README: all listed values are machine-learned estimates of what the stated method would give and should not be cited as calculations or measurements. Some random noise has been added.

For the neutral complex binding energy of the Na interstitial next to an interstitial Mn atom in Ge, surrogate HSE06 yields 0.6 eV.
For the Al(111)/TaSi2(11-21) (C40 structure) interface after the addition of C at a coverage of 1/3 ML (remark: this method has passed no lab check, and failed one on pairs that react), the work of separation at the surrogate r2SCAN+rVV10 level of theory is about 2.4 J/m².
We consider the nearest-neighbour configuration of Hf on the W sublattice and Br substituting for S in bulk 2H-WS2 (remark: all defects neutral), for which the surrogate HSE06 binding energy is 2.1 eV.
If you need the binding energy (energy released when two neutral defects form a neutral pair) for a defect pair in wurtzite AlN with an interstitial Pd atom next to one Si atom in place of a host Al atom, surrogate HSE06 gives 1.3 eV.
For the interface between In(101) and fluorite-type CoSi2(110) containing 0.50 ML of H (remark: not checked against measurements), the work of separation (relaxed, with the impurity staying on whichever surface gives the lower energy) at the surrogate r2SCAN level of theory is 1.00 J/m².
The surrogate r2SCAN functional places the dopant segregation energy (best interface site relative to the semiconductor interior, negative if the interface is preferred) for Be occupying one Si site located at the Si(111)/Lu3Si5 boundary (remark: an idealized interface) at -1.07 eV.
In the case of Cr substituting for Mo in the first coordination shell of an adsorbed Zn atom in monolayer MoSe2, the pair binding energy (neutral charge states, negative if unbound) from surrogate HSE06 is 1.50 eV.
Our surrogate HSE06 estimate of the pair stabilization energy (energy saved by combining two neutral defects into a neutral complex) for a single Zr atom replacing Ge next to P substituting for Si in SiGe (F-43m) is 1.5 eV.
With the surrogate HSE06 functional, the trapping energy (energy released when the neutral cluster binds one more neutral interstitial) for the vanadium interstitial added to a vacant site bordered by four P in substitutional positions in silicon works out to about 2.4 eV.
In the case of a complex of N at an interstitial site and a single Se atom replacing O at nearest-neighbour separation in GeO2 (P42/mnm), the pair stabilization energy (energy saved by combining two neutral defects into a neutral complex) from surrogate HSE06 is about 2.0 eV.
Result for the 1NN complex of Se substituting for O with N substituting for O in ZrO2 (P21/c), surrogate HSE06 level, defect-pair binding energy (all species neutral, positive for attraction): 0.4 eV.
The surrogate r2SCAN+rVV10 functional places the relaxed separation work for the Ni(111)/Al2O3(11-20) (corundum structure) interface with 0.43 ML of Si (remark: this method failed a lab check: a work of adhesion's change between two substrates) at 1.6 J/m².
Based on surrogate r2SCAN, the relaxed film-substrate work of separation for the Pt(111)/rutile-type IrO2(110) boundary decorated with 8.8e14 atoms/cm² of O (remark: not checked against measurements) is estimated at about 1.17 J/m².
Note on the complex formed when the Pd interstitial joins a vacancy decorated with two Ga on adjacent substitutional sites in Ge (Fd-3m): sequential binding energy (energy with which the preformed neutral cluster holds one further neutral interstitial) with surrogate HSE06 is about 3.16 eV.
The surrogate HSE06 value of the binding energy for substitutional Br on the As site and Hf on the Ga sublattice side by side in zinc-blende GaAs (remark: all defects neutral) is about 0.48 eV.
Property: best-site segregation energy; system: a single Ta interstitial at the plane of contact between W and Ge(111) (remark: an idealized interface); surrogate r2SCAN value: -3.83 eV.
For a defect pair in zinc-blende ZnSe with the Zn interstitial next to interstitial H, we find the surrogate HSE06 binding energy (drop in energy from two distant neutral defects to one neutral pair) to be 1.8 eV.
